These calculated values have been blurred a little, so none is exact.

The approximate HSE06 prediction for the (+1/0) CTL above the VBM of a silicon–yttrium defect pair (SiHf–YHf) in HfSiO₄ (I4₁/amd) (remark: the host may rearrange around Si_Hf–Y_Hf(+1)) is 0.82 eV.
The approximate HSE06 functional places the binding energy for Fermi energy at mid-gap (energy cost of separating the pair) for a germanium–zirconium defect pair (GeAl–ZrAl) in w-AlN at about -0.75 eV.
Result for an aluminum–aluminum defect pair (AlB–AlB) in hexagonal BN (remark: Al_B–Al_B(0) has rearranged away from the named sites), approximate HSE06 level, binding energy for neutral pair from neutral constituents (energy cost of separating the pair): 0.8 eV.
If approximate HSE06 is used for a beryllium–oxygen defect pair (BeC–OC) in C (Fd3̄m), the resulting binding energy for Fermi energy at mid-gap (energy cost of separating the pair) is 4.87 eV.
For In migration by the interstitial mechanism in AlN (P63mc, wurtzite, charge +1) (remark: r2SCAN's barrier changed by +0.47 eV from the smaller supercell to the larger, so it may not be converged in the cell's size), the migration energy for two-dimensional diffusion in the (0 0 1) plane expected from approximate HSE06 is 0.8 eV.
The approximate HSE06 value of the (+2/0) CTL below the CBM for a silicon–oxygen defect pair (Si(Hf)–Oᵢ) in ordered Hf₀.₅Zr₀.₅O₂ (Pc, an ordered alloy) is about 4.09 eV.
